Task: estimate the ML-HSE06 with spin–orbit coupling result for GaAs0.1875P0.75Sb0.0625/ZnSSe (Se fraction 0.875), strained to ZnS0.125Se0.875 (001) (remark: this method failed a lab check).
Answer: VBM of the first layer relative to the second layer 0.81 eV

Q: What does ML-r2SCAN+rVV10 and HSE06 give for InBiTe2S (Pm)?
A: The high-frequency dielectric constant is 11.6.